Estimated by a model fitted to DFT

formula, theory, remark, work of separation [J/m²]
cubic Co₂MnGa(110)/cubic Nb₃Al₂C(110) interface, ML-predicted r²SCAN+rVV10, -, 3.9
hexagonal zinc(101̄0)/tetragonal pentatantalum trisilicide (211) interface, ML-predicted r²SCAN+rVV10, -, 3.1
antifluorite-type sodium oxide (111)–CuPd(110) interface, ML-predicted r²SCAN+rVV10, this method failed a lab check: a work of adhesion's change between two substrates, 0.7
cubic dititanium carbide (100)/tetragonal Y₂BiO₂(001) interface, ML-predicted r²SCAN+rVV10, -, 2
cubic gallium arsenide (110)/β-PbF₂(110) interface, ML-predicted r²SCAN+rVV10, -, 0.9
tetragonal molybdenum disilicide (001)/rock-salt indium monotelluride (100) interface, ML-predicted r²SCAN+rVV10, -, 1.4
I4/m Ta4N5(100) on R-3m Bi2Se3(0001), ML-predicted r²SCAN+rVV10, this method failed a lab check: work of separation, 1.6
N-terminated antiperovskite-type Ti₃AlN(001)–CuZn(110) interface, ML-predicted r²SCAN+rVV10, "this method has passed no lab check, and failed one on pairs that react", 2.4
Pnma SrRuO3(100) on Cmc21 BaMgF4(010), ML-predicted r²SCAN+rVV10, this method failed a lab check: work of separation, 1.2
trigonal Co₂AlSi₂(011̄1)/tetragonal rubidium azide (001) interface, ML-predicted r²SCAN+rVV10, this method failed a lab check: work of separation, 0.7
I4/mmm In(110) on P-3m1 SnSe2(0001), ML-predicted r²SCAN+rVV10, this method failed a lab check: work of separation, 1.2
hexagonal chromium aluminum carbide (101̄0)/hexagonal PtSb(101̄1) interface, ML-predicted r²SCAN+rVV10, -, 2
α-V₃S(110)/monoclinic Nb₆C₅(110) interface, ML-predicted r²SCAN+rVV10, -, 3.7
cubic gallium arsenide (100)/monoclinic hafnium triselenide (001) interface, ML-predicted r²SCAN+rVV10, -, 0.4
cubic iron(110)/tetragonal Ta₄N₅(100) interface, ML-predicted r²SCAN+rVV10, -, 3
Pnnm CuSe2(001) on P6/mmm AlB2(10-12), ML-predicted r²SCAN+rVV10, -, 2.2
tetragonal tungsten disilicide (001)/orthorhombic ditungsten carbide (010) interface, ML-predicted r²SCAN+rVV10, -, 4.6
cubic ScPd₃(111)/L10 NbIr(101) interface, ML-predicted r²SCAN+rVV10, -, 4.2
L12 ScRh₃(100)/CsCl-type NdZn(100) interface, ML-predicted r²SCAN+rVV10, -, 4.1
rhombohedral Bi₄Se₃(0001)/rhombohedral ZnPtF₆(011̄2) interface, ML-predicted r²SCAN+rVV10, this method failed a lab check: work of separation, 0.6
cubic TiRu(100)/tetragonal germanium dioxide (100) interface, ML-predicted r²SCAN+rVV10, this method failed a lab check: work of separation, 4.4
Pnma BaCeO3(010) on Pa-3 PtAs2(100), ML-predicted r²SCAN+rVV10, -, 1.1
trigonal lanthanum oxide (0001)/orthorhombic gadolinium aluminate (110) interface, ML-predicted r²SCAN+rVV10, -, 1.5
Im-3m Fe(110) on I-4 Ti3Ge(110), ML-predicted r²SCAN+rVV10, -, 4.1